Values estimated by a neural network for materials that may not exist (not calculations):

When Zr3Ba4O10 (Fmm2, No. 42) is calculated with ML-r2SCAN meta-GGA, the average lattice thermal conductivity κ_L at 300 K without isotope scattering (Boltzmann transport equation, r2SCAN) is 2.4 W/(m·K). We ran ML-r²SCAN+rVV10 on amorphous B0.44Al0.33Si0.23Ox (remark: a learned potential made the glass) and found that its ΔE_f is -2.8 eV per atom.